Properties predicted by machine learning for known or invented materials (not simulated directly).

When monoclinic Rb₂MoO₄ is calculated with ML-r²SCAN, the mean longitudinal polar phonon is 27 meV. When tetragonal GaBi₃CO₈ [I4/mmm] is calculated with ML-r²SCAN, the mean longitudinal polar phonon is 46 meV.